| Crystal | Symmetry | Case | Theory | Solution energy referenced to the solute's elemental chemical potential [eV] |
|---|---|---|---|---|
| elemental gallium (Ga) | I4/mmm | isolated Mn impurity | ML-DFT (r2SCAN) | -0.1 |